# Learned estimates of DFT results for real and hypothetical materials

[ML-r²SCAN] amorphous Al48Mo34La9Si9 oxide (remark: a learned potential made the glass): formation energy per atom = -2.9 eV/atom
[ML-r²SCAN] Sn [Fm-3m], single gallium impurity atom: solution energy E_sol (elemental solute reference) = 0.4 eV
[ML-r²SCAN] crystalline ReRu on amorphous Al2O3 (remark: a learned potential made the glass): unrelaxed W_sep = 1.6 J/m2
[ML-HSE] amorphous As0.78S0.22 (remark: a learned potential made the glass): predicted bandgap without tail states = 1.9 eV
[ML-r²SCAN] amorphous Si9H (density 2.258 g/cm³) (remark: a learned potential made the glass): zero-frequency dielectric constant = 16
[ML-GGA-PBEsol] Ba2MgCuZn2 intermetallic [Ibam], (001) surface plane: surface energy γ = 0.3 J/m2
[ML-r2SCAN+rVV10 with HSE06 band edges] Fm-3m PbS (100) on a P42/mnm Bi2MgO6 (110) substrate, lattice match 2: valence-band offset (PbS minus Bi2MgO6) = 1.9 eV
[ML-r²SCAN] niobium aluminum carbide (Nb3AlC) [Pm-3m]: average linear thermal expansivity at room temperature = 5 ×10⁻⁶ K⁻¹
[ML-r2SCAN+rVV10 with HSE06 band edges] Pna21 MgSiN2 (010) on a Cmcm InBr (010) substrate, lattice match 2: valence-band offset (MgSiN2 minus InBr) = -1.9 eV
[ML-r²SCAN] CaLaZnAg7 intermetallic [P-4m2]: modulus of rigidity = 17 GPa
[ML-r2SCAN with HSE06 band edges] Be2Ge2As3P [C2], B_Ge defect (remark: further charges may be stable): acceptor level (0/1-) above E_v = 0.0 eV
[ML-r2SCANh] strontium titanium oxide (SrTi2O5) [Pmmn] (remark: without LO-TO splitting): highest phonon wavenumber at q = 0 (without LO–TO splitting) = 919 1/cm
[ML-r2SCAN with HSE06's shift] amorphous La46Zr39Ga12Ti3 oxide (remark: a learned potential made the glass; this method failed a lab check): predicted E_Tauc = 5.0 eV
[ML-r2SCAN+U] Sn5V3O(AsO4)6 [C2/c]: valence-band hole effective mass = 14 m_0
[ML-HSE06 + spin-orbit coupling] InGaAs (In fraction 0.5625)/In0.375Al0.625As0.875Sb0.125 heterojunction, (001) orientation, at the in-plane lattice constant of In0.4375Ga0.5625As (remark: this method failed a lab check): valence-band offset (In0.5625Ga0.4375As minus In0.375Al0.625As0.875Sb0.125) = 0.1 eV
[ML-r²SCAN] CeRhSi3 [I4mm], (100) surface: ΔE_NH3* (r2SCAN) = -1.0 eV